Estimates from a network trained on simulations for known or invented materials:

Formula, Space group, Case, Theory, Remark, Result
Ca3BiP, R-3c, "Bi and Ca on each other's sites, charge: 0", ML-DFT-r2SCAN, -, energy cost of swapping two nearby atoms 5.18 eV
a-Al₂₁.₅Nb₈.₃Ta₄.₉O₆₅.₃, -, -, ML-DFT-r2SCAN, a learned potential made the glass, static relative permittivity εr 12.9